Estimated by a model fitted to DFT

With ML-estimated HSE06, we obtain for S on O's site next to Sn on Ga's site in InGaZnO4 [P2/m] (an ordered alloy) a complex binding energy for (S_O-Sn_Ga)^5+ from S_O^4+ + Sn_Ga^+ (energy cost of separating the pair) of -1.9 eV.

With ML-HSE06, we obtain for Li on Al's site next to N on O's site in alpha-Al2O3 [R-3c] (remark: shallow levels aren't counted) a charge-state transition level (2-/-) under the CBM of 5.53 eV.

Calculations on a complex of C incorporated on the Sn sublattice and F incorporated on the O sublattice in α-stannous oxide with estimated HSE06 yield a complex binding energy for (C_Sn-F_O)^+ from C_Sn^0 + F_O^+ (energy cost of separating the pair) of 0.56 eV.

With ML-predicted HSE06, we obtain for a complex of Li at an interstitial site and Ni at an interstitial site in zinc-blende SiGe (long-range-ordered alloy) a complex binding energy for (Li_i-Ni_i)^+ from Li_i^+ + Ni_i^0 (energy cost of separating the pair) of 0.14 eV.

Calculations on a vacancy of Zr next to interstitial Na in monoclinic ZrO2 [P21/c] with ML-predicted HSE06 yield a complex binding energy for (Vac_Zr-Na_i)^- from Vac_Zr^2- + Na_i^+ (energy cost of separating the pair) of 2.56 eV.

With ML-estimated HSE06, we obtain for a complex of Se incorporated on the N sublattice and a vacant N site in Si2N2O (disilicon dinitride oxide) [Cmc2_1, orthorhombic] a complex binding energy for E_F at the VBM (energy cost of separating the pair) of -1.09 eV.

Calculations on a complex of B incorporated on the Hf sublattice and an O self-interstitial in HfO2 (hafnium dioxide) [Pca2_1, orthorhombic] with ML-HSE06 yield a complex binding energy for Fermi level at the host's own trapped hole's level (energy cost of separating the pair) of 1.06 eV.

With ML-r2SCAN, we obtain for W migration by the interstitial mechanism in GaP [F-43m] (zinc-blende, charge 0) a migration barrier of 1.22 eV.

Calculations on B on In's site next to a vacancy of P in zinc-blende InP [F-43m] with ML-HSE06 yield a complex binding energy for (B_In-Vac_P)^+ from B_In^0 + Vac_P^+ (energy cost of separating the pair) of 0.3 eV.

Calculations on diffusion of Co-site C via Co vacancies in CoSi2 (cobalt disilicide) [Fm-3m, cubic] (fluorite-type) with ML-estimated r2SCAN yield a migration barrier of 3.13 eV.

With estimated HSE06, we obtain for Se on O's site next to interstitial Fe in HfZrO4 [Pc] (an ordered alloy) a complex binding energy for (Se_O-Fe_i)^5+ from Se_O^2+ + Fe_i^3+ (energy cost of separating the pair) of -0.5 eV.

With ML-HSE06, we obtain for a complex of Ta incorporated on the Sn sublattice and N at an interstitial site in cassiterite (stannic oxide) a complex binding energy for (Ta_Sn-N_i)^+ from Ta_Sn^+ + N_i^0 (energy cost of separating the pair) of 0.44 eV.